formula, symmetry, method, estimated band-gap energy [eV]
hexagonal In5MoRuSe5, "P6_3/mmc, hexagonal", ML-HSE06, 0.09